Estimated by a model fitted to DFT

{"formula": "SiC", "case": "Mg in interstitial configuration carrying total charge 0, 4H", "xc": "surrogate r2SCAN", "rate-limiting migration barrier [eV]": 2.18}
{"formula": "wurtzite GaN", "sg": "P63mc", "case": "nearest-neighbor pair of substitutional Sn on the Ga sublattice and Nb at a Ga site", "xc": "surrogate HSE06", "Fermi-level-dependent binding energy at the conduction band's bottom [eV]": 0.11}